Wherever a method is named below, the value is a machine-learned estimate of what it would give, not a calculation or measurement. Some random noise has been added.

Estimated total binding energy (energy released on assembling the neutral cluster from isolated neutral defects) for a vacant site bordered by two S and two In in substitutional positions in silicon (ML-estimated HSE): 8.3 eV.
In the ML-estimated r²SCAN description of the Pt(111)/CeO2(111) (fluorite structure) stack with S at 1/2 monolayer coverage between the layers (remark: not checked against measurements), the work of adhesion (energy per area to part the interface into relaxed surfaces, leaving the impurity where the energy is lower) is 0.18 J/m2.
Note on the Ru_i defect where YSi meets SiGe(110) (remark: an idealized interface): interfacial segregation energy with ML-estimated r²SCAN is about -2.49 eV.
With ML-estimated HSE, the neutral-state binding energy for a complex of an added Na atom on top of the layer and Te occupying one Se site at nearest-neighbour separation in monolayer MoSe2 is about 0.64 eV.
ML-estimated r²SCAN puts the dopant segregation energy (positive if the dopant prefers the semiconductor interior to every interface site) for Os (hcp) on Si(110) with the S interstitial at the interface (remark: an idealized interface) at -2.1 eV.
For Ag(111) on NiSi2(111) (fluorite structure) with Mg at 10.0 atoms per nm² trapped beneath the film (remark: this method has passed no lab check, and failed one on pairs that react), the work of adhesion (energy per area to part the interface into relaxed surfaces, leaving the impurity where the energy is lower) at the ML-estimated r2SCAN+rVV10 level of theory is 2.09 J/m2.
If you need the relaxed interfacial work of separation for an interface holding 2.5e14 atoms/cm² of H between K(110) and C-ended W2C(110) (ζ-Fe2N structure) (remark: this method has passed no lab check, and failed one on pairs that react), ML-estimated r2SCAN+rVV10 gives 1.6 J/m2.
We consider selenium-site bismuth adjacent to selenium-site phosphorus (Bi_Se–P_Se) in zinc selenide ZnSe, for which the ML-estimated HSE association energy (> 0 is attractive) for neutral pair from neutral constituents is 0.8 eV.
With ML-estimated r²SCAN, the work of separation for Al(111) on TiSi2(010) (C49 structure) with Cl at 1/3 monolayer coverage between them (remark: not checked against measurements) is about 0.6 J/m2.
The ML-estimated r²SCAN functional places the separation energy per unit area (after relaxation, impurity kept on the side that minimizes the energy) for the Pt(001)-on-RuO2(100) (rutile structure) interface carrying Mg impurities at 2.4e14 cm⁻² (remark: not checked against measurements) at about 1.48 J/m2.
Evaluating the complex binding energy for neutral pair from neutral constituents (energy released on pairing) for a Ba–Be defect pair (Ba$_\text{Si}$–Be$_\text{Ge}$) in zinc-blende SiGe (long-range-ordered alloy) with ML-estimated HSE gives 1.5 eV.
For the CoSi2/Si(111) interface with a single Au interstitial (remark: an idealized interface), ML-estimated r²SCAN gives the bulk-to-interface segregation energy as -1.2 eV.
Applied to the C-on-Si substitution sitting between the YCu5 (relaxed from COD 2106139) film and the Si(001) surface (remark: an idealized interface), ML-estimated r²SCAN gives the dopant segregation energy (positive if the dopant prefers the semiconductor interior to every interface site) as about -0.60 eV.
